Output of a DFT surrogate for known or invented materials (not simulated directly).

[ML-r²SCAN] Ba4In2O7 (space group P21/c, monoclinic): optical permittivity ε_opt = 3.91
[ML-r2SCAN and r2SCAN+rVV10] AgBi5Se8 (space group F-43m, cubic): optical permittivity ε_opt = 11.5
[ML-HSE] Ag2Ta4O11 (space group R-3c, rhombohedral): optical permittivity ε_opt = 5.01
[ML-r2SCAN and r2SCAN+rVV10] Ba2HfThAg4Te6Se2 (space group P21/c, monoclinic): optical permittivity ε_opt = 8.8
[ML-r2SCAN and r2SCAN+rVV10] C5H4ZnN2O5 (space group P21): optical permittivity ε_opt = 2.71
[ML-r2SCAN and r2SCAN+rVV10] CaHgTe2 (space group R-3m): optical permittivity ε_opt = 6.35
[ML-r²SCAN] Fe3VSe4 (space group P-4, tetragonal): electronic part of the relative permittivity at the r²SCAN level = 9.9
[ML-r²SCAN] SnGeBr8 (space group F-43m, cubic): electronic part of the relative permittivity at the r²SCAN level = 3.21
[ML-r2SCANh] Ba4MgSi4H2N8 (space group P21, monoclinic): optical permittivity ε_opt = 4.40
[ML-r2SCAN and r2SCAN+rVV10] Sr3Ca6Te2SeO6 (space group Immm, orthorhombic): optical permittivity ε_opt = 4.52
[ML-HSE] In6(BO3)5F3 (space group P63/m, hexagonal): optical permittivity ε_opt = 3.03
[ML-HSE] Te2Cu2VF12 (space group P-1, triclinic): optical permittivity ε_opt = 2.93
[ML-HSE06, on the structure from r2SCANh] C10H14N8O2 (space group P-1, triclinic): ion-clamped dielectric constant from the HSE06 hybrid functional = 2.84
[ML-r2SCAN+U and r2SCAN+U+rVV10] ErFeAs5P5O28 (space group C2): optical permittivity ε_opt = 3.15
[ML-HSE] KCeS2 (space group R-3m): optical permittivity ε_opt = 4.17
[ML-HSE] Na4GdNi2RuO7 (space group Pnma, orthorhombic): optical permittivity ε_opt = 4.20